Rough figures, taken from calculations and perturbed at random.

Approximate r²SCAN+rVV10 with HSE06 band edges valence offset (film less substrate) for a Pnnm In4Te3 (100)/R-3m RbYS2 (10-14) stack: 2.4 eV.
Here the valence offset (film less substrate) for a P4/nmm Bi2OS2 (001)/I-42m Cu2ZnSiTe4 (001) stack is given by approximate r²SCAN+rVV10 with HSE06 band edges as about -1.75 eV.
The approximate r²SCAN+rVV10 with HSE06 band edges value of the valence offset (film less substrate) for a P6_3mc InN (11-20)/P6_3/mmc AgAlO2 (10-10) stack is 1.33 eV.
The table lists the approximate r²SCAN+rVV10 with HSE06 band edges valence offset (film less substrate) for a P6_3/mmc WS2 (0001)/R-3m Ca2Pt3O8 (0001) stack as -0.1 eV.
The predicted valence offset (film less substrate) for Cmcm SnSe(010) on Pnnm RuSb2(101), using approximate r²SCAN+rVV10 with HSE06 band edges, is about -0.1 eV.
In the case of Pcca BiGaO3(001) on I4/mmm CaO2(001), the valence offset (film less substrate) from approximate r²SCAN+rVV10 with HSE06 band edges is -0.1 eV.
As for an I4/m Ga2Te5 (101)/Pm-3m SrTiO3 (110) stack, the valence offset (film less substrate) with approximate r²SCAN+rVV10 with HSE06 band edges comes out at about 2.6 eV.
The value we adopt for the approximate r²SCAN+rVV10 with HSE06 band edges valence offset (film less substrate) of a P2/c ScNbO4 (010)/R-3m Ge4As2Te7 (0001) stack is about -3.7 eV.
Turning to a F-43m InAs (110)/R-3c LaAlO3 (11-20) stack, the approximate r²SCAN+rVV10 with HSE06 band edges valence offset (film less substrate) amounts to about 2.2 eV.
The approximate r²SCAN+rVV10 with HSE06 band edges prediction for the valence offset (film less substrate) of a P-3m1 SnS2 (0001)/R-3m LaCuO2 (01-12) stack is about -1.21 eV.
Within approximate r²SCAN+rVV10 with HSE06 band edges, the valence offset (film less substrate) for a Fm-3m KCl (100)/I4/mmm CaO2 (001) stack comes to about -0.97 eV.
Approximate r²SCAN+rVV10 with HSE06 band edges valence offset (film less substrate) for C2/c CaAl4O7(100) on C2/c Ba2ZnO3(001): about -1.15 eV.
For P42/nmc HfO2(100) on P42/mnm TiO2(110), we find the approximate r²SCAN+rVV10 with HSE06 band edges valence offset (film less substrate) to be -0.6 eV.
